Rough figures, taken from calculations and perturbed at random

Crystal & System & Method & Remark & Result \\
\hline
monoclinic ZrO$_{2}$ & magnesium substitutional on zirconium ($\mathrm{Mg_{Zr}}$) & approximate HSE06 hybrid DFT & the host may rearrange around Mg_Zr(+1) & transition level above valence band (+1/0) 0.63 eV \\
monoclinic Ga$_{2}$O$_{3}$ & carbon–titanium complex ($\mathrm{C_{O}}$–$\mathrm{Ti_{Ga}}$) & approximate HSE06 hybrid DFT & the host may rearrange around C_O–Ti_Ga(+5); C_O–Ti_Ga(+5) may not be converged & transition level above valence band (+5/+3) 1.3 eV \\